Machine-learning estimates, not calculations

[ML-estimated HSE06] 4H-SiC (space group P6_3mc, hexagonal), N_i diffusion, q = +1: migration barrier = 2.57 eV
[ML-estimated HSE06] 2H-AlN, complex of Nb at the Al position and a N self-interstitial (remark: shallow levels aren't counted): E(1-/2-) - E_VBM = 4.96 eV
[ML-r²SCAN] zinc-blende BAs (space group F-43m, cubic), Mn_i diffusion, q = 0: migration barrier = 1.8 eV
[ML-estimated r²SCAN] β-Si3N4 (space group P6_3/m, hexagonal), Se_i diffusion, q = +2: migration barrier = 0.25 eV
[ML-predicted HSE06] zinc-blende GaAs (space group F-43m), Ca on Ga's site next to Si on As's site (remark: shallow levels aren't counted): E(1-/2-) - E_VBM = 0.63 eV
[ML-HSE06] CuAu-type In0.5Ga0.5As, complex of Cl at the As position and S at the As position, ordered arrangement of the alloy atoms (remark: shallow levels aren't counted): E(3+/1+) - E_VBM = 0.24 eV
[surrogate HSE06] α-quartz SiO2 (space group P3_221, trigonal), complex of Sc at the Si position and an interstitial H atom: pairing energy ((Sc_Si-H_i)× from Sc_Si′ + H_i•, energy cost of separating the pair) = 1.9 eV
[surrogate HSE06] α-Al2O3 (space group R-3c), vacancy of O next to interstitial Ni (remark: shallow levels aren't counted): E_CBM - E(1+/0) = 3.19 eV
[surrogate HSE06] rock-salt MgO, complex of Lu at the Mg position and P at the Mg position: pairing energy ((Lu_Mg-P_Mg)′′ from Lu_Mg× + P_Mg′′, energy cost of separating the pair) = 1.91 eV
[ML-predicted r²SCAN] zinc-blende GaP (space group F-43m, cubic), vacancy-mediated I diffusion on the P sublattice, q = -3: migration barrier = 3.24 eV
[estimated r²SCAN] In2O3 (space group Ia-3), C migration by the interstitial mechanism, bixbyite, charge +2: migration barrier = 1.68 eV
[ML-predicted r²SCAN] garnet Y3Al5O12 (space group Ia-3d, cubic), Ge_i diffusion, q = +2: migration barrier = 0.99 eV
[estimated HSE06] HfSiO4 (space group I4_1/amd, tetragonal), complex of a vacant O site and an interstitial Mn atom: pairing energy ((Va_O-Mn_i)•• from Va_O× + Mn_i••, energy cost of separating the pair) = 2.07 eV
[ML-predicted HSE06] InGaZnO4 (space group P2/m, monoclinic), complex of Re at the In position and an interstitial F atom, ordered arrangement of the alloy atoms (remark: shallow levels aren't counted): E_CBM - E(3+/2+) = 1.54 eV
[estimated HSE06] wurtzite ZnO (space group P6_3mc, hexagonal), vacancy-mediated Re diffusion on the Zn sublattice, q = +1: migration barrier = 2.07 eV
[ML-predicted HSE06] cubic Sc2O3 (space group Ia-3), interstitial Be next to interstitial H (remark: shallow levels aren't counted): E(1+/1-) - E_VBM = 5.2 eV
[estimated r²SCAN] cuprite Cu2O (space group Pn-3m, cubic), Sn_i diffusion, q = +2: migration barrier = 0.57 eV
[surrogate HSE06] α-GaN, complex of Cd at the Ga position and Y at the Ga position (remark: shallow levels aren't counted): E_CBM - E(1+/0) = 3.19 eV
[ML-HSE06] cubic diamond (C), complex of an As substitutional and an interstitial Cr atom: pairing energy (neutral defects, energy cost of separating the pair) = 3.1 eV
[surrogate HSE06] c-BN, complex of S at the N position and an interstitial Ni atom: pairing energy ((S_N-Ni_i)′ from S_N• + Ni_i′′, energy cost of separating the pair) = 2.36 eV
[surrogate HSE06] ordered Hf0.5Zr0.5O2 (space group Pc, monoclinic), complex of W at the Hf position and a vacant Hf site, ordered arrangement of the alloy atoms: pairing energy ((W_Hf-Va_Hf)•• from W_Hf•• + Va_Hf×, energy cost of separating the pair) = 0.22 eV
[surrogate HSE06] zircon-type ZrSiO4, complex of Be at the Zr position and an interstitial Li atom: pairing energy ((Be_Zr-Li_i)× from Be_Zr′ + Li_i•, energy cost of separating the pair) = 1.48 eV
[estimated HSE06] zinc-blende InP (space group F-43m), O on P's site next to interstitial Fe: pairing energy ((O_P-Fe_i)•• from O_P• + Fe_i•, energy cost of separating the pair) = -0.15 eV
[ML-estimated HSE06] hexagonal La2O3, complex of N at the O position and an interstitial Fe atom (remark: shallow levels aren't counted): E(1-/3-) - E_VBM = 5.23 eV